We used a machine-learned model to estimate what the named method would give for every value below; these are not calculations or measurements. Some random noise has been added.

Going by estimated HSE06, the stepwise interstitial binding energy for interstitial Mn trapped by a vacancy with two C on neighbouring lattice sites in diamond cubic elemental silicon (remark: all defects neutral) should be 3.56 eV.
For the binding energy (energy cost of separating the pair) for neutral pair from neutral constituents for interstitial Co next to interstitial Sc in diamond cubic Si (Fd-3m), the estimated HSE06 value is 1.6 eV.
The estimated HSE06 data give the pair binding energy (neutral defects, positive means attraction) for Pt_Ge-Re_Ge in zinc-blende Si0.5Ge0.5 (long-range-ordered alloy) as 0.39 eV.
Estimated HSE06 puts the binding energy (positive if they attract) (between neutral defects) for Cd on Si's site next to Fe on Ge's site in zinc-blende SiGe (F-43m, an ordered alloy) at 0.3 eV.
Applied to a complex of a Ru interstitial defect and a substitutional Bi atom in diamond-cubic germanium, estimated HSE06 gives the association energy for neutral pair from neutral constituents (> 0 is attractive) as 0.1 eV.
Estimated incremental interstitial binding energy for Ag at an interstitial site added to a cluster of four Al substituted next to a vacancy in diamond-cubic Ge (Fd-3m) (remark: all defects neutral) (estimated HSE06): 2.94 eV.
Question: For interstitial Fe added to a monovacancy with one Te substituted in its first shell in Ge (germanium) (remark: all defects neutral), what is the incremental interstitial binding energy in estimated HSE06? Answer: 3.1 eV.
